Estimates, from a fitted model

Columns: ML-estimated elastic constant C44 [GPa]; ML-estimated shear modulus [GPa]; ML-estimated Debye temperature [kelvins]; ML-estimated bulk modulus [GPa]; ML-estimated thermal conductivity [W/(m K)]
NiRuTi is 90 85 393 207 14
Te$_{0.2}$Se$_{0.8}$O$_{2}$ is 18 16.5 237 35.2 1.3
YMn₀.₉₉Co₀.₀₁O₃ (P6₃cm, #185) is 100 71 516 164 4.4
Mn$_{3}$Rb$_{7}$Cl$_{19}$ is 9 7.1 167 13.6 0.8
Ca$_{0.05}$Ba$_{0.95}$HF is 22 22.0 270 41.4 1.8
NI$_{3}$ is 6.1 5.3 102 8.4 1.1
Zr0.9Ce0.1O2 is 70 79 523 163 4.7
CuFeTi (Im$\bar{3}$m) is 66 60 386 144 17
Fe0.8676Ca0.0754O is 56 57 486 163 3.7
CdCF₆ is 13 10.2 223 12.5 1.9
Mo$_{5}$Ge$_{2}$P (I4/mcm) is 110 110 438 241 14
CrGe$_{2}$ is 80 85 467 118 3.9
Pt0.67Rh0.33 is 110 96 310 276 80
Y0.19Hf0.81O1.909 is 76 96 462 184 2.1
Rb$_{3}$Ta$_{3}$B$_{2}$O$_{12}$ (P$\bar{6}$2m) is 51 64 404 143 2.2
Cr$_{1.07}$Se$_{0.6}$S$_{1.4}$ is 34 39.3 334 60 5.0
thallium triiodide is 7.8 5.8 92.1 10.3 0.44
Al$_{8}$Ti$_{4}$Er is 79 76 530 104 21
RhYb$_{2}$ is 15 18.4 155 61 15
Nb$_{0.75}$Cr$_{2.25}$ is 90 92 496 221 33
Pt$_{0.43}$Rh$_{0.57}$ is 140 115 364 273 80
MoTe$_{1.96}$Sb$_{0.04}$ (P6$_{3}$/mmc) is 24 29.4 208 38.9 14
Fe$_{1.99}$Ni$_{0.01}$O$_{3}$ (R$\bar{3}$c) is 80 82 584 213 10
Cs$_{0.15}$FRb$_{0.85}$ is 9 12.4 215 27.8 1.1
Zn$_{0.0196}$Mn$_{0.9604}$Mg$_{0.01}$Ca$_{0.01}$CO$_{3}$ is 43 47.4 527 112 3.9
RbBaF$_{3}$ is 14 17.4 245 38.0 1.9
CdBe$_{3}$Br$_{8}$ is 6.9 7.2 145 14.5 1.1
Ni$_{7}$Pt is 120 84 409 199 120
Cs2CuBr1.11Cl2.89 is 3.0 6.0 128 15.7 0.68
Y$_{5}$Sn$_{0.06}$Ge$_{2.94}$ is 50 52 323 75 1.9
TlAl$_{3}$Te$_{6}$ is 15 12.6 165 21.5 0.65
Bi$_{2}$Hf$_{2}$Ba$_{3}$Te$_{4}$O$_{22}$ is 45 49.7 336 97 1.5